A fitted model's guesses for materials that may not exist.

Molybdenum-site niobium (NbMo) in MoSeS (space group P6_3mc) was studied in ML-r2SCAN+rVV10 with HSE06 band edges (remark: further charges may be stable), where its donor level (+/0) above Ev equals 0.01 eV.

Within ML-HSE06, carbon-site phosphorus (PC) in SiC (space group P6_3mc) (remark: further charges may be stable) is found to have a donor level (+/0) above Ev of 2.92 eV.